Values estimated by a neural network (not calculations):

Calculations on cubic CsGeI₃ (space group Pm3̄m, cubic) with ML-r²SCAN+rVV10 shifted to the HSE06 gap yield a refractive index extrapolated to infinite wavelength of 3.19. With ML-r²SCAN shifted to the HSE06 gap, we obtain for orthorhombic GdBO₃ (space group Imma, orthorhombic) a refractive index extrapolated to infinite wavelength of 1.82. Calculations on monoclinic Si₂NiMnO₆ (space group P2₁/c, monoclinic) with ML-r²SCAN+U shifted to the HSE06 gap yield a refractive index extrapolated to infinite wavelength of 1.75. With ML-r²SCAN+rVV10 shifted to the HSE06 gap, we obtain for C14H8N6O2 (space group P21/c) a refractive index extrapolated to infinite wavelength of 1.93.